Values estimated by a neural network for materials that may not exist (not simulated directly):

[ML-r²SCAN] hexagonal Hf3TaAu2Al3 intermetallic (P-62m, No. 189): elastic constant (C13) = 116 GPa
[ML-r2SCAN+rVV10] Tl2CuVSe4 (Pmn21), neutral Se vacancy, Se-rich: change of net moment = 0.01 μB